These calculated values have been blurred a little, so none is exact

| formula | space group | case | functional | remark | result |
|---|---|---|---|---|---|
| monoclinic HfO2 | P21/c | missing oxygen atom beside a titanium atom occupying a hafnium site | approximate HSE06 | - | transition level below conduction band (+2/+1) 2.13 eV |
| cubic diamond (C) | - | Al_C-Be_C pair | approximate HSE06 | - | binding energy (positive if they attract) (Al_C(-1) + Be_C(0) → Al_C–Be_C(-1)) 4.8 eV |
| beta-Ga2O3 | C2/m | substitutional N on the O sublattice beside Be replacing a Ga atom | approximate HSE06 | Be_Ga–N_O(+6) has rearranged away from the named sites; the host may rearrange around Be_Ga–N_O(+6); Be_Ga–N_O(+6) may not be converged; Be_Ga–N_O(+4) has rearranged away from the named sites; Be_Ga–N_O(+4) may not be converged; the host may rearrange around Be_Ga–N_O(+4) | +6/+4 ionization level above the VBM 0.59 eV |
| Y2O3 | Ia-3 | boron migration by the vacancy mechanism, bixbyite, on Y's site, paired with a vacancy of Y, charge -3 | approximate HSE06 | - | kinetic barrier to long-range diffusion (in all three dimensions) 2.76 eV |
| diamond-cubic Ge | Fd-3m | first-neighbour pair formed by substitutional Sn on the Ge site and B on the Ge sublattice | approximate HSE06 | - | equilibrium binding energy at the valence band's top -0.13 eV |
| hexagonal GaN | - | Cd_Ga-In_Ga complex | approximate HSE06 | - | +1/0 transition level relative to the CBM (downward) 3.03 eV |
| 2H-MoS2 | - | Cl substituting for S paired with C on the S sublattice at nearest-neighbour distance | approximate HSE06 | - | binding energy of the pair in charge state +1 0.09 eV |
| wurtzite AlN | - | Hf_Al-H_i pair | approximate HSE06 | at or just beyond a band edge in HSE06 | transition level above valence band (-1/-2) 5.77 eV |